# Estimates from a network trained on simulations for possibly hypothetical materials

At the ML-r2SCAN level, LaPtAsO$_{6}$ (P312) (at T = 300 K) shows a tunnelling percent of conductivity of 2.
According to ML-r2SCAN, SnLaCrS$_{4}$ (Imma) (at T = 300 K) has a tunnelling percent of conductivity of 9.
According to ML-r2SCAN, Ag$_{2}$CaSiS$_{4}$ (I$\bar{4}$2m) (at T = 300 K) has a tunnelling percent of conductivity of 32.
According to ML-r2SCAN, RbUO$_{3}$F (P2$_{1}$/m) (at T = 300 K) has a tunnelling percent of conductivity of 21.
According to ML-r2SCAN, MgAl4O7 (C2/c) (at 300 K) has a tunnelling percent of conductivity of 8.
According to ML-r2SCAN, Rb$_{2}$Th$_{2}$Te$_{9}$Pb$_{4}$ (I4$_{1}$/acd) (at T = 300 K) has a tunnelling percent of conductivity of 30.
At the ML-r2SCAN+rVV10 level, GdSeBr (P4/nmm) (at T = 300 K) shows a tunnelling percent of conductivity of 5.
At the ML-r2SCAN+U level, Na$_{3}$FeO$_{4}$ (Fmm2) (at T = 300 K) shows a tunnelling percent of conductivity of 17.
At the ML-r2SCAN+rVV10 level, ordered Rb$_{2}$Te$_{0.5}$S$_{0.5}$ (P4/mmm) (at T = 300 K) shows a tunnelling percent of conductivity of 7.
According to ML-r2SCAN+U, LiAu$_{2}$S$_{4}$ (P2/m) (at T = 300 K) has a tunnelling percent of conductivity of 3.
At the ML-r2SCAN level, K$_{2}$BaMo$_{2}$O$_{8}$ (R$\bar{3}$m) (at T = 300 K) shows a tunnelling percent of conductivity of 40.
According to ML-r2SCAN, RbNbSe$_{3}$ (P$\bar{1}$) (at T = 300 K) has a tunnelling percent of conductivity of 21.